Estimated by a model fitted to DFT

Pm-3m NbIr3(100) on Pm-3m MgAu(110) was studied in ML-r2SCAN+rVV10, where its separation work equals 3.4 J m-2.

SrS(100) with a MgH$_{2}$(101) overlayer was studied in ML-r2SCAN+rVV10, where its separation work equals 0.68 J m-2.